Output of a DFT surrogate for materials that may not exist (not first-principles results).

Al-Sc-O-N glass (cation ratio Al:Sc = 55:45, N/(N+O) = 0.34) by ML-r2SCAN with HSE06's shift (remark: a learned potential made the glass; this method failed a lab check) -> estimated Tauc gap 4.16 eV
Ba8MnIn6Fe2O22 (R-3) by ML-r2SCAN+U and HSE06 -> static εr 21.5
SiHfPbOx glass (Si:Hf:Pb = 61:20:19) by ML-r2SCAN+rVV10 (remark: a learned potential made the glass) -> tensile modulus 61 GPa
TiGe2O6 (C2/c), niobium incorporated on the titanium sublattice, at the allowed chemical potentials that minimize its formation energy by ML-r2SCAN with HSE06 band edges (remark: further charges may be stable) -> formation energy (EF = Eg/2) -0.29 eV